Estimates for ideal, clean interfaces

compound; theory; remark; W_sep [J/m^2]
Ca(111) coating on Si2N2O(010); ML-r2SCAN+rVV10; this method failed its lab check; 2.46
orthorhombic RbO(011)/cubic KCl(110) interface; ML-r2SCAN+rVV10; -; 0.26
rhombohedral Ni3S2(10-11)/hexagonal Nb2AlC(0001) interface; ML-r2SCAN+rVV10; -; 3.71
fcc Ni(100)/tetragonal Cu2CdGeSe4(001) interface; ML-r2SCAN+rVV10; this method failed a lab check: work of separation; 2.32